Rough figures, taken from calculations and perturbed at random

Crystal	System	Theory	E(-1/-2) - E_VBM [eV]
silicon	Sn substitutional adjacent to a Si vacancy	approximate HSE06	0.89